Approximate values from a learned model for known or invented materials (not simulated directly):

[ML-r2SCAN] CaYCu (space group I4mm, No. 107): bulk elastic modulus = 37.3 GPa
[ML-r2SCAN] Sr2YF7 (space group P2_1/c, No. 14): estimated E_gap = 7.71 eV
[ML-r2SCAN] (01-11) Mo7V surface (space group R-3m, No. 166): surface formation energy = 3.28 J m-2
[ML-HSE06] TbBi2O4Cl (space group P4/mmm, No. 123), vacant oxygen site (remark: further charges may be stable; 4f levels left out): transition level ε(0/+1) measured from the VBM = 2.35 eV
[ML-r2SCAN] amorphous 48MgO–47SiO2–5TiO2 (mol%) (remark: a learned potential made the glass): estimated bandgap with tail states = 3.49 eV
[ML-r2SCAN with HSE06 band edges] Ba2ZrO4 (space group I4/mmm, No. 139), antimony-for-oxygen substitution, in the growth environment that most promotes this defect (remark: further charges may be stable): formation energy with the Fermi level at midgap = 3.22 eV
[ML-PBEsol] (110) BaPd12 surface (space group I4/mmm, No. 139): WF = 4.31 eV
[ML-r2SCAN] LaCu2 deposited on Si(110), with Be segregated at the interface: areal energy density of the interface = -0.19 J m-2
[ML-r2SCAN with HSE06's shift] amorphous 62In2O3–17La2O3–13Al2O3–8B2O3 (mol%) (remark: a learned potential made the glass; this method failed a lab check): estimated E_Tauc = 3.03 eV
[ML-HSE06] Ca6HfO8 (space group Fm-3m, No. 225), aluminum-for-hafnium substitution (remark: further charges may be stable): transition level ε(-1/0) measured from the VBM = 1.10 eV
[ML-HSE06+SOC] AlSb/In0.5Ga0.5As0.875P0.125 heterojunction on GaAs0.25Sb0.75(110) (remark: this method failed a lab check): valence band offset E_v(first layer) − E_v(second layer) = 0.35 eV
[ML-r2SCAN+rVV10] Nb(110) on MgO(110) (rock salt structure) (remark: this method failed a lab check): separation work = 2.28 J m-2
[ML-r2SCAN0] SrMn3S4 (space group P3_121, No. 152): ε_s = 10.6
[ML-HSE06+SOC] In0.125Ga0.875As0.8125P0.1875/GaAs1−xSbx (x = 0.5) heterojunction on In0.5Al0.5As(001) (remark: this method failed a lab check): conduction band offset E_c(second layer) − E_c(first layer) = 0.26 eV
[ML-r2SCAN] CaPt2SnGe (space group P2_1/m, No. 11): ħω_p = 4.60 eV
[ML-r2SCAN] CrSi on Si(001), with segregated Te: areal energy density of the interface = 1.66 J m-2
[ML-r2SCAN] YZrCo7 (space group R-3m), Y and Zr on each other's sites, charge: 0: formation energy of a close antisite pair = -0.15 eV
[an ML model of a learned potential] amorphous Ti45Al36La19 oxide: density (d) = 4.46 g/cc
[ML-r2SCAN] HfO2 with a ScBi overlayer (remark: a learned potential made the glass): work of separation with slabs frozen at the interface geometry = 1.96 J m-2
[ML-r2SCAN] PtGe4 (space group Ccce, No. 68): shear elastic modulus = 52 GPa
[ML-HSE06] Hf(HVO3)2 (space group P-3m1): estimated E_gap = 3.48 eV
[ML-r2SCAN with HSE06's shift] a-Hf0.7Si0.17B0.13O1.659N0.184 (remark: a learned potential made the glass; this method failed a lab check): estimated E_Tauc = 4.73 eV
[ML-r2SCAN] Ta4C3 (space group P4122), (110) surface: WF = 3.69 eV
[ML-r2SCAN] (010) Co2CuFe surface (space group P2_1/c, No. 14): WF = 4.77 eV
[ML-r2SCAN+U] LiScVCl6 (space group P-31c, No. 163): ΔE_f = -2.10 eV per atom
[ML-r2SCAN+rVV10] C14H12Br2S3 (space group P2_12_12, No. 18): ΔE_f = 0.02 eV per atom
[ML-r2SCAN+rVV10] B12H10Cu3N36O2 (space group P-1, No. 2): CBM effective mass = 10.6 mₑ
[ML-r2SCAN+rVV10 with HSE06 band edges] Rh(111) on LaPO4(001) (monazite structure): n-SBH = 3.67 eV
[an ML model of a dielectric-dependent hybrid+SOC] β-AlxIn1−xGaO3 (x = 0.75)/β-(AlxGa1−x)2O3 (x = 0.625) heterojunction on β-Al1.5Ga0.5O3(−201) (remark: this method failed a lab check): conduction band offset E_c(second layer) − E_c(first layer) = 0.66 eV
[ML-r2SCAN] Np7U3H2Cl7O45 (space group Pna2_1, No. 33): estimated E_gap = 1.14 eV
[ML-r2SCAN+rVV10] bilayer MnGeS3 (remark: this method failed a lab check): work of adhesion (W_ad) = 0.272 J m-2
[ML-r2SCAN] Sc2(CN2)3 (space group R-3c, No. 167) (remark: without LO-TO splitting): top zone-centre optical mode = 2193 cm^-1